1. Ti-Ir-Os-Al compound Ti6Ir6OsAl (R-3): ML-DFT-r2SCAN modulus of rigidity 105 GPa
2. CdSe2 (P21/c), Cd migration by the interstitial mechanism, path: the easiest: ML-r2SCAN on a learned potential's paths diffusion energy barrier 0.34 eV
3. InGaAs (In fraction 0.875)/In0.375Al0.625As0.6875Sb0.3125, coherently strained to (001)-oriented InP: ML-HSE06 + spin-orbit coupling (remark: this method failed a lab check) ΔEc (In0.375Al0.625As0.6875Sb0.3125 relative to In0.875Ga0.125As) 0.96 eV
4. matlockite-type PbBrF(001) grown on tetragonal AuI(001), fit 2: ML-r2SCAN+rVV10 (remark: this method failed a lab check) work of separation 0.19 J/m2
5. Pm-3m TiTc(100) on I41md NbP(001): ML-r2SCAN+rVV10 (remark: this method failed a lab check) work of separation 5.25 J/m2
6. SrMg2(AsO4)2 (P21/c), As vacancy defect (Vac_As): ML-r2SCAN with HSE06 band edges (remark: further charges may be stable) (0/+1) defect level above the top of the valence band 2.59 eV
7. BeAlCN3 (Cc), C vacancy defect (Vac_C), in the growth environment that most promotes this defect: ML-r2SCAN with HSE06 band edges (remark: further charges may be stable) E_form (EF at midgap) 4.02 eV
8. P63/mmc MoS2(0001) on Cmc21 SrBi2Ta2O9(100): ML-r2SCAN+rVV10 with HSE06 band edges ΔEv (MoS2 relative to SrBi2Ta2O9) 2.49 eV